Estimated by a model fitted to DFT

When the cobalt-bismuth pair (Co_i–Bi_C) in 4H-silicon carbide is calculated with surrogate HSE, the Eb for Bi_C (q = +1) + Co_i (q = +1) -> (Bi_C-Co_i) (q = +2) (energy cost of separating the pair) is -0.23 eV.
We ran surrogate HSE on the nickel-nitrogen pair (Ni_i–N_i) in monoclinic hafnium oxide (P2_1/c) and found that its Eb for N_i (q = +2) + Ni_i (q = +3) -> (N_i-Ni_i) (q = +5) (energy cost of separating the pair) is -1.01 eV.